## tetragonal Ag1 Au4 Sb3 Sr2 (P-4m2, #115)
ML-DFT-r2SCAN results
remark: without LO-TO splitting
top zone-centre optical mode: 170 cm^-1

## rhombohedral In2 Mg1 S2 Te2 (R-3m, #166)
ML-r2SCAN+rVV10 results
remark: without LO-TO splitting
top zone-centre optical mode: 366 cm^-1

## monoclinic Ba1 Ge1 O5 Ru1 (P21, #4)
ML-DFT-r2SCAN results
remark: without LO-TO splitting
top zone-centre optical mode: 807 cm^-1

## tetragonal Ge1 O7 Pr2 Sr2 (P-421m, #113)
ML-DFT-r2SCAN results
remark: without LO-TO splitting
top zone-centre optical mode: 784 cm^-1

## rhombohedral F6 K1 Ru1 (R-3, #148)
ML-DFT-r2SCAN results
remark: without LO-TO splitting
top zone-centre optical mode: 663 cm^-1

## tetragonal H4 K2 Pt1 (P42/mnm, #136)
ML-DFT-r2SCAN results
remark: without LO-TO splitting
top zone-centre optical mode: 2069 cm^-1

## Sr2Zn2BiP8 (P-62m)
ML-r2SCAN+rVV10 results
remark: without LO-TO splitting
top zone-centre optical mode: 456 cm^-1

## orthorhombic C2 Ca1 Fe1 (Amm2, #38)
ML-r2SCANh results
remark: without LO-TO splitting
top zone-centre optical mode: 1505 cm^-1

## tetragonal Ag3 Li1 O12 Ta4 (I4mm, #107)
ML-r2SCANh results
remark: without LO-TO splitting
top zone-centre optical mode: 918 cm^-1

## triclinic Cd1 O7 Se2 (P-1, #2)
ML-DFT-r2SCAN results
remark: without LO-TO splitting
top zone-centre optical mode: 992 cm^-1

## tetragonal B2 Ni1 Ta2 (P4/mnc, #128)
ML-DFT-r2SCAN results
remark: without LO-TO splitting
top zone-centre optical mode: 686 cm^-1

## monoclinic Ag3 Mn1 O4 (C2/c, #15)
ML-r2SCAN+U results
remark: without LO-TO splitting
top zone-centre optical mode: 742 cm^-1

## monoclinic Ca4 S1 Te3 (P2/c, #13)
ML-r2SCAN+rVV10 results
remark: without LO-TO splitting
top zone-centre optical mode: 248 cm^-1

## tetragonal Hf1 Ra2 Se4 (I4/mmm, #139)
ML-r2SCAN+rVV10 results
remark: without LO-TO splitting
top zone-centre optical mode: 211 cm^-1

## LiCaGeO2F3 (Pnma)
ML-DFT-r2SCAN results
remark: without LO-TO splitting
top zone-centre optical mode: 804 cm^-1

## monoclinic O6 Sr2 W1 Y1 (C2/m, #12)
ML-PBEsol+U results
remark: without LO-TO splitting
top zone-centre optical mode: 806 cm^-1